Rough figures, taken from calculations and perturbed at random

BeO (P63mc), N migration by the interstitial mechanism, wurtzite, charge -1 | approximate r2SCAN | migration barrier (in all three dimensions): 1.91 eV
monoclinic HfO2, N replacing an O atom paired with S on the O site | approximate HSE06 (remark: N_O–S_O(+7) has rearranged away from the named sites; N_O–S_O(+7) may not be converged; N_O–S_O(+5) may not be converged; a level of N_O–S_O may be missing) | transition level above valence band (+7/+5): 1.44 eV
wurtzite AlN, interstitial H next to Ti occupying one Al site | approximate HSE06 | binding energy (positive if they attract) (Fermi level at the valence band's top): -0.75 eV
beta-Ga2O3, S_O-V_O complex | approximate HSE06 | fixed-charge binding energy (q = 0): -0.28 eV
hexagonal La2O3, nearest-neighbor pair of an extra, interstitial H atom and Ge at a La site | approximate HSE06 (remark: the host may rearrange around Ge_La–H_i(-2)) | association energy for Ge_La(-1) + H_i(-1) → Ge_La–H_i(-2): 0.28 eV
diamond cubic Si, Sb at a Si site paired with a Si interstitial | approximate HSE06 | pair binding energy at total charge +2: -0.21 eV
α-Al2O3, substitutional C on the O site immediately neighbouring substitutional La on the Al site | approximate HSE06 (remark: C_O–La_Al(+4) may not be converged; the host may rearrange around C_O–La_Al(+4); C_O(+4) may not be converged) | pair binding energy (C_O(+4) + La_Al(0) → C_O–La_Al(+4)): 1.81 eV
zinc-blende BAs, Ag_int with charge +1 | approximate r2SCAN | long-range migration barrier (in all three dimensions): 1.18 eV
germanium, C on Ge's site next to P on Ge's site | approximate HSE06 | binding energy (positive if they attract) (Fermi level at the conduction band's bottom): 0.07 eV
Y3Al5O12 (Ia-3d), interstitial Ti atom [+2], garnet, unpaired electrons: 2 | approximate HSE06 | diffusion barrier (in all three dimensions): 0.82 eV
BN, Be interstitial, q = +2, hexagonal | approximate HSE06 | long-range migration barrier (within the (0 0 1) plane): 0.35 eV
rock-salt MgO, one H atom in an interstitial position paired with Ga on the Mg sublattice at nearest-neighbour distance | approximate HSE06 | neutral complex dissociation energy: 2.95 eV
LiTaO3, 0 state of Ar atom at an interstitial site, rhombohedral | approximate r2SCAN | rate-limiting migration barrier (in all three dimensions): 2.42 eV
bixbyite Y2O3, V_O defect with an empty O lattice site as its nearest neighbour | approximate HSE06 | +4/+3 level, VBM-referenced: 2.6 eV
rutile GeO2, F on O's site next to a vacancy of O | approximate HSE06 | fixed-charge binding energy for F_O(+1) + v_O(0) + e⁻ → F_O–v_O(0): 0.79 eV
zinc-blende CdTe, nearest-neighbour pair of Cl substituting for Te and Ag substituting for Cd | approximate HSE06 | binding energy (positive if they attract) (Fermi level at the conduction band's bottom): 0.61 eV
rutile TiO2, interstitially diffusing P carrying total charge +5 | approximate HSE06 (remark: In r2SCAN a form with the displaced host atom further from the guest, or the host further rearranged, lies up to 0.5 eV below the lowest compact form) | migration barrier (along [0 0 1]): 1.11 eV
4H-SiC, F(i)^-1 | approximate r2SCAN | migration energy (within the (0 0 1) plane): 2.19 eV
monoclinic ZrO2, empty O lattice site adjacent to an empty O lattice site | approximate HSE06 | binding energy for v_O(-1) + v_O(-1) → v_O–v_O(-2): 0.51 eV
Cu2O, interstitially diffusing He in charge state 0, cuprite | approximate r2SCAN | migration barrier (in all three dimensions): 0.06 eV
InGaZnO4 (P2/m), Cr migration by the interstitial mechanism, ordered crystalline, charge +3, unpaired electrons: 3 | approximate r2SCAN (remark: r2SCAN's barrier changed by +0.41 eV from the smaller supercell to the larger, so it may not be converged in the cell's size) | energy barrier for diffusion (excluding formation) (along [0 1 0]): 1.82 eV
GaAs (F-43m), mobile interstitial Mg in the +2 charge state, zinc-blende | approximate r2SCAN | activation energy for migration (in all three dimensions): 1.16 eV
SnO, K in interstitial configuration in charge state +1, tetragonal | approximate HSE06 | migration barrier (within the (0 0 1) plane): 0.53 eV
Si2N2O (Cmc21), Zr on interstitial sites [+2], orthorhombic, unpaired electrons: 2 | approximate r2SCAN | migration barrier (along [0 0 1]): 1.49 eV